1. CsI in Pm-3m, #221, (100) slab, from the bulk band edges: ML-DFT-HSE06 ionization potential (IP) 6.07 eV
2. TiN (100)/NdHg (111) interface: ML-r2SCAN+rVV10 (remark: this method failed a lab check) interfacial work of separation 1.53 J/m^2
3. PdSn on Si(001), with segregated Te: ML-DFT-r2SCAN interface energy E_int 0.83 J/m^2
4. LaSe₂F in Pm, #6: ML-r2SCAN+rVV10 m_e* 0.40 mₑ
5. amorphous In86Au8Hf6 oxide: ML-r2SCAN with HSE06's shift (remark: a learned potential made the glass; this method failed a lab check) estimated optical band gap (Tauc) 2.21 eV
6. I41/a ZrGeO4(112) on Pmna PdP2O6(210): ML-r2SCAN+rVV10 with HSE06 band edges VBM of ZrGeO₄ relative to PdP₂O₆ -0.95 eV
7. amorphous Si50N44O6 at 2.577 g/cm³: ML-r2SCAN+rVV10 (remark: a learned potential made the glass) Young's modulus E 177 GPa
8. BaAsS₂ in P2₁/c, #14: ML-r2SCAN+rVV10 ΔE_f -1.35 eV per atom
9. Ti₄N₃ in P6₃mc, #186: ML-DFT-HSE06 estimated band gap 0.00 eV
10. Al2Ge7Te15Se2 in P63/mmc: ML-r2SCAN+rVV10 shear modulus μ 11.4 GPa
11. Ba0.5Pb0.5Zr0.25Hf0.75O3/KTa0.25Nb0.75O3 on LaAl0.25Sc0.75O3(001): an ML model of a dielectric-dependent hybrid+SOC (remark: this method failed a lab check) CBM of KTa₀.₂₅Nb₀.₇₅O₃ relative to Ba₀.₅Pb₀.₅Zr₀.₂₅Hf₀.₇₅O₃ -1.54 eV
12. TiAsO₄ in P2₁/c, #14: ML-DFT-HSE06 ε_∞ 4.02
13. Bi₇Ta₃O₁₈ in P1, #1, Mn_Ta: ML-DD-RSH-CAM (remark: further charges may be stable) transition level ε(-1/0) measured from the VBM 0.40 eV
14. Al₀.₅₇Mg₀.₂₅Ta₀.₁₈Ox glass: ML-DFT-r2SCAN (remark: a learned potential made the glass) formation energy E_f -3.04 eV per atom
15. Na₃InN in Pm-3m, #221: ML-DFT-r2SCAN direction-averaged coefficient of linear thermal expansion (CLTE) at room temperature 29.9 ppm/°C
16. ScTi on amorphous HfO2: ML-DFT-r2SCAN (remark: a learned potential made the glass) W_sep (unrelaxed) 4.27 J/m^2